# Properties predicted by machine learning for known or invented materials

Li3Zn2Be2Al3Se10(116) (I-42d) by ML-r2SCAN => surface energy γ 0.55 J/m^2
Hf8Co5Te15(110) (I41) by ML-r2SCAN => surface energy γ 0.37 J/m^2
Th7Cu3 (P63mc), neutral V_Th, Th-rich by ML-r2SCAN => defect formation energy 1.97 eV
KNbB2O6(100) (Pmn21) by ML-r2SCAN => valence band maximum below the vacuum level 6.47 eV
In4Te3O (P63mc) by ML-r2SCAN => compression modulus 22.1 GPa
Cr2B3 (Cmcm), migration of the boron interstitial, path: the easiest by ML-r2SCAN on a learned potential's paths => E_mig 1.39 eV
β-(AlxIn1−x)2O3 (x = 0.75)/β-(AlxGa1−x)2O3 (x = 0.625) heterojunction, (001) orientation, at the in-plane lattice constant of β-AlIn0.25Ga0.75O3 by an ML model of a dielectric-dependent hybrid with spin–orbit coupling (remark: this method failed a lab check) => valence band step from the second layer to the first layer -0.02 eV
Ca2Bi3Sb3O14 (R3) by ML-r2SCAN => static relative permittivity 28.4
ScFe5Al4 (Cmcm) by ML-r2SCAN => modulus of rigidity 68 GPa
amorphous Ga–Ge–Te–Se (8 at.% Ga, 24 at.% Ge, 54 at.% Te and 14 at.% Se) by an ML model of a learned potential => mass density (ρ) 5.13 g/cc
V(110)/SrO(001) interface by ML-r2SCAN+rVV10 with HSE06 band edges => electron barrier height 0.69 eV
single-layer PtS2 contacted by Ti(10-10) by ML-r2SCAN+rVV10 with HSE06 band edges (remark: this method failed a lab check) => electron barrier height 2.02 eV